# Machine-learning estimates for possibly hypothetical materials

| compound | method | remark | ideal work of separation (W_sep) [J m⁻²] |
|---|---|---|---|
| WB (001) [I41/amd]/CoSi2 (110) [Fm-3m] junction, coincidence cell 3 | ML-r²SCAN+rVV10 | this method failed a lab check | 3.78 |
| Bi2O2Se (103) [I4/mmm]/BaNiO3 (10-10) [P63/mmc] junction | ML-r²SCAN+rVV10 | this method failed a lab check | 0.70 |
| AlF3 (01-12) [R-3c]/Ta2Si (101) [I4/mcm] junction | ML-r²SCAN+rVV10 | this method failed a lab check | 1.05 |
| RbF (100) [Fm-3m]/CuGaSe2 (101) [I-42d] junction | ML-r²SCAN+rVV10 | this method failed a lab check | 0.24 |
| LuRh2 (110) [Fd-3m]/SiC (100) [F-43m] junction, coincidence cell 2 | ML-r²SCAN+rVV10 | this method failed a lab check | 4.91 |
| Fddd RuAl2(001) on Fm-3m MgO(100) | ML-r²SCAN+rVV10 | this method failed a lab check | 0.77 |
| Sb2Te (0001) [P-3m1]/YVO4 (100) [I41/amd] junction | ML-r²SCAN+rVV10 | this method failed a lab check | 0.33 |
| HfZrO4 (001) [P-1] [baddeleyite (001)]/As2Se3 (010) [P21/c] junction | ML-r²SCAN+rVV10 | this method failed a lab check | 0.47 |
| IrGe4 (0001) [P3121]/Si3Ge (210) [P-4m2] [diamond structure (310)] junction | ML-r²SCAN+rVV10 | this method failed a lab check | 2.20 |
| C2/m TaAs2(20-1) on F-43m AlSb(100) | ML-r²SCAN+rVV10 | this method failed a lab check | 1.34 |
| Ra (111) [Im-3m]/LaAlO3 (110) [Pm-3m] junction | ML-r²SCAN+rVV10 | this method failed a lab check | 0.94 |
| MgAu (100) [Pm-3m]/Ti (0001) [P63/mmc] junction | ML-r²SCAN+rVV10 | this method failed a lab check | 3.58 |
| NiAl (110) [Pm-3m]/Sr2Nb5O9 (001) [P4/mmm] junction | ML-r²SCAN+rVV10 | this method failed a lab check | 1.41 |
| Ti2O3 (01-12) [R-3c]/TiH2 (112) [I4/mmm] junction, coincidence cell 3 | ML-r²SCAN+rVV10 | this method failed a lab check | 2.21 |
| TiC (100) [Fm-3m]/MgF2 (100) [P42/mnm] junction | ML-r²SCAN+rVV10 | this method failed a lab check | 0.50 |
| NiAl (110) [Pm-3m]/Nb3Te4 (10-10) [P63/m] junction | ML-r²SCAN+rVV10 | this method failed a lab check | 1.46 |
| Pnma Cs2S(100) on Pnnm In4Te3(010) | ML-r²SCAN+rVV10 | this method failed a lab check | 0.41 |
| ZnS (110) [F-43m]/CaO (100) [Fm-3m] junction | ML-r²SCAN+rVV10 | this method failed a lab check | 0.53 |
| SrSi6N8 (100) [Imm2]/Nb2Se (001) [C2/m] junction | ML-r²SCAN+rVV10 | this method failed a lab check | 1.44 |
| Hf3Ge (100) [P42/n]/Hf5Al3N (0001) [P63/mcm] junction | ML-r²SCAN+rVV10 | this method failed a lab check | 4.10 |
| Pt (111) [Fm-3m]/InTe (100) [Fm-3m] junction | ML-r²SCAN+rVV10 | this method failed a lab check | 2.17 |
| Ti2GaN (0001) [P63/mmc]/BAs (111)B [F-43m] junction, coincidence cell 2 | ML-r²SCAN+rVV10 | this method failed a lab check | 3.94 |
| RbAgO (100) [I4/mmm]/SiO2 (01-11) [P3221] junction, coincidence cell 2 | ML-r²SCAN+rVV10 | this method failed a lab check | 1.32 |
| RbLaSe2 (10-14) [R-3m]/CuInSe2 (103) [I-42d] junction | ML-r²SCAN+rVV10 | this method failed a lab check | 0.59 |
| BaZrO3 (110) [Pm-3m]/Pr2O3 (01-11) [P-3m1] junction, coincidence cell 2 | ML-r²SCAN+rVV10 | this method failed a lab check | 1.65 |
| YPO4 (110) [I41/amd]/Na2PtO2 (010) [Immm] junction | ML-r²SCAN+rVV10 | this method failed a lab check | 0.95 |
| Pd7Se4 (110) [P21212]/MgAu (110) [Pm-3m] junction | ML-r²SCAN+rVV10 | this method failed a lab check | 2.19 |
| MgCl2 (0001) [P-3m1]/YTaO4 (001) [P2/c] junction | ML-r²SCAN+rVV10 | this method failed a lab check | 0.27 |
| Cu2SnTe3 (010) [Imm2]/La3TaO7 (001) [Cmcm] junction | ML-r²SCAN+rVV10 | this method failed a lab check | 0.63 |
| Mo2N (001) [I41/amd]/Gd3BiO3 (100) [C2/m] junction | ML-r²SCAN+rVV10 | this method failed a lab check | 1.81 |
| ScPt (111) [Pm-3m]/NiS (10-11) [R3m] junction | ML-r²SCAN+rVV10 | this method failed a lab check | 2.69 |
| LiF (100) [Fm-3m]/Nb6C5 (021) [C2/m] junction | ML-r²SCAN+rVV10 | this method failed a lab check | 0.76 |